Output of a DFT surrogate.

Q: What does ML-RPBE give for the (10-10) surface plane of Zr$_5$MgSi$_3$ (P6$_3$/mcm)?
A: The CO adsorption energy (RPBE) is -2.24 eV.

Task: estimate the ML-RPBE result for the (102) surface plane of HfMo$_2$Al$_5$ (I4/mmm).
Answer: hydrogen adsorption energy calculated with the RPBE functional -0.69 eV

Q: What does an ML model of the study of adsorption in HSE06+D4 (starting from r²SCAN+rVV10's structures) give for the (20-1) surface plane of Hf$_2$Ga$_2$Sb$_5$Te$_5$S (Cm)?
A: The adsorption energy ΔE_S calculated with HSE06+D4 is -0.20 eV.

Q: What does ML-r²SCAN give for the (010) surface plane of Zr$_3$CN$_2$ (Immm)?
A: The ΔE_CO* (r2SCAN) is -0.93 eV.

Task: estimate the ML-RPBE result for the (11-23) surface plane of BiSb$_2$Te$_4$ (R-3m).
Answer: nitrogen adsorption energy calculated with the RPBE functional 1.51 eV

Q: What does ML-RPBE give for the (11-1) surface plane of Ca$_6$PdAg$_5$ (P2/c)?
A: The hydrogen adsorption energy calculated with the RPBE functional is -0.34 eV.

Q: What does ML-RPBE give for the (011) surface plane of IrBiSb (P2$_1$/c)?
A: The COOH adsorption energy (RPBE) is -0.75 eV.

Q: What does ML-RPBE give for the (102) surface plane of TaRh$_6$In$_5$ (P4/mmm)?
A: The hydrogen adsorption energy calculated with the RPBE functional is -0.49 eV.

Q: What does an ML model of the study of adsorption in HSE06 (starting from r²SCAN's structures) give for the (110) surface plane of LiHfNiGa (F-43m)?
A: The ΔE_S* (HSE06) is -3.39 eV.

Task: estimate the ML-r²SCAN result for the (211) surface plane of Ta$_5$In$_{12}$Pd$_8$Pt$_{10}$Rh$_{15}$ (P1).
Answer: r2SCAN-calculated hydrogen adsorption energy ΔE_H -0.77 eV

Task: estimate the ML model of the study of adsorption in HSE06 (starting from r²SCAN's structures) result for the (20-1) surface plane of Nb$_2$MnSi$_2$ (C2/m).
Answer: ΔE_H* (HSE06) -0.55 eV

Task: estimate the ML model of the study of adsorption in HSE06 (starting from r²SCAN's structures) result for the (101) surface plane of Y$_3$Be$_3$Si$_2$C$_2$ (Pm).
Answer: ΔE_H* (HSE06) -1.13 eV